Estimates, from a fitted model

Columns: ML-estimated lattice thermal conductivity [W m⁻¹ K⁻¹]; ML-estimated Debye temperature [K]; ML-estimated linear thermal expansion coefficient [10⁻⁶/K]
HfLuSb (I4/mmm): 6.0 208 10.6
In₇K₃Se₁₂: 0.90 157 17.1
NbNi₀.₉₅Mg₀.₀₅Te₅: 2.58 184 15.6
Y0.094Yb0.846Fe4Sb12.07: 1.18 289 13.3
TiHo₃Sb₅: 2.17 241 13.4
YbAgGe0.03Bi0.97 (P63mc): 1.30 160 17.2
RuGe₀.₁₇Sb₂S₀.₈₃: 1.66 269 10.3
FeTeP₂: 10.8 384 9.8
Ba₂EuSb₂: 1.12 167 15.8
Cd₀.₁₅Mn₀.₈₅O: 5.2 454 11.7
Be₃Al₂Eu₆Sb₈: 1.31 215 13.6
HoGeBi₃Te₇: 0.52 160 15.8
SnCrTe₃: 1.54 181 12.7
CuBe₄Ti₂Yb₂Sb₇: 3.12 268 11.9
Bi₂TeN: 1.00 152 15.7
Cu3AsTe3.8S0.2: 2.95 216 10.3
In₂BaGeSe₆: 0.76 191 11.2
AgInCdSe₃: 0.83 168 4.2
HgZn4Se4S: 2.08 240 7.3
AlTe₀.₉₅O₀.₀₅: 2.88 202 17.3
Hg₂BaP₂: 1.62 191 14.3
HfIrS₄: 23.5 240 8.3
CuZn₅Y₂: 2.52 326 17.0
ClMoMn₂: 6.6 304 16.9